amorphous B27.1Hf15.2O31.2N26.6 was studied in ML-r2SCAN+rVV10 (remark: a learned potential made the glass), where its formation energy relative to the pure elements equals -2.11 eV atom⁻¹. amorphous Si23.8Ba6.4Ge5.3O64.5 was studied in ML-r2SCAN+rVV10 (remark: a learned potential made the glass), where its formation energy relative to the pure elements equals -2.86 eV atom⁻¹. amorphous Sn22.1Ga10La3.6O64.4 was studied in ML-r2SCAN+rVV10 (remark: a learned potential made the glass), where its formation energy relative to the pure elements equals -1.99 eV atom⁻¹. amorphous Ge38Sb32Te30 was studied in ML-r2SCAN+rVV10 (remark: a learned potential made the glass), where its formation energy relative to the pure elements equals 0.11 eV atom⁻¹. amorphous Bi75Ge25 oxide was studied in ML-r2SCAN+rVV10 (remark: a learned potential made the glass), where its formation energy relative to the pure elements equals -1.45 eV atom⁻¹. amorphous La18.7Hf14.8Zr5.5O45.8N15.3 was studied in ML-r2SCAN+rVV10 (remark: a learned potential made the glass), where its formation energy relative to the pure elements equals -3.19 eV atom⁻¹. amorphous cobalt-boron-phosphorus (66 at.% Co, 7 at.% B and 27 at.% P) was studied in ML-r²SCAN (remark: a learned potential made the glass), where its formation energy relative to the pure elements equals -0.19 eV atom⁻¹. Within ML-r2SCAN+rVV10, amorphous Hf49Si29Mg12Ga10 oxide (remark: a learned potential made the glass) is found to have a formation energy relative to the pure elements of -3.27 eV atom⁻¹. Within ML-r2SCAN+rVV10, amorphous germanium-selenium-sulfur (37 at.% Ge, 51 at.% Se and 12 at.% S) (remark: a learned potential made the glass) is found to have a formation energy relative to the pure elements of -0.20 eV atom⁻¹. amorphous tungsten-zirconium-chromium-boron (68 at.% W, 16 at.% Zr, 3 at.% Cr and 13 at.% B) was studied in ML-r²SCAN (remark: a learned potential made the glass), where its formation energy relative to the pure elements equals 0.23 eV atom⁻¹. Within ML-r2SCAN+rVV10, amorphous germanium-arsenic-selenium (38 at.% Ge, 24 at.% As and 38 at.% Se) (remark: a learned potential made the glass) is found to have a formation energy relative to the pure elements of -0.06 eV atom⁻¹. amorphous Nb21.9Bi9.4O68.8 was studied in ML-r2SCAN+rVV10 (remark: a learned potential made the glass), where its formation energy relative to the pure elements equals -2.51 eV atom⁻¹. amorphous SiN0.351 (2.113 g/cc) was studied in ML-r2SCAN+rVV10 (remark: a learned potential made the glass), where its formation energy relative to the pure elements equals -0.18 eV atom⁻¹. amorphous aluminum-boron-nitrogen (62 at.% Al, 32 at.% B and 6 at.% N) was studied in ML-r²SCAN (remark: a learned potential made the glass), where its formation energy relative to the pure elements equals -0.06 eV atom⁻¹. amorphous Fe37Bi32Al31 oxide was studied in ML-r2SCAN+rVV10 (remark: a learned potential made the glass), where its formation energy relative to the pure elements equals -2.17 eV atom⁻¹. amorphous tantalum-molybdenum-boron (80 at.% Ta, 6 at.% Mo and 14 at.% B) was studied in ML-r²SCAN (remark: a learned potential made the glass), where its formation energy relative to the pure elements equals 0.02 eV atom⁻¹.